Estimates for ideal, clean interfaces

estimated r2SCAN+rVV10 run on Pm-3m LaPb3(100) on a P-6m2 tantalum nitride (11-20) substrate finished: work of interfacial separation = 2.62 J m⁻²
estimated r2SCAN+rVV10 run on P4/mmm platinum manganese (001) on a F-43m zinc telluride (100) substrate (remark: this method failed a lab check: work of separation) finished: work of interfacial separation = 1.6 J m⁻²
estimated r2SCAN+rVV10 run on P63/mmc Tm(0001) on P63/mmc Sr(0001) finished: work of interfacial separation = 1.5 J m⁻²
estimated r2SCAN+rVV10 run on P2_1/c lanthanum disilicate (011) on a P4/nmm SmSF(001) substrate finished: work of interfacial separation = 0.6 J m⁻²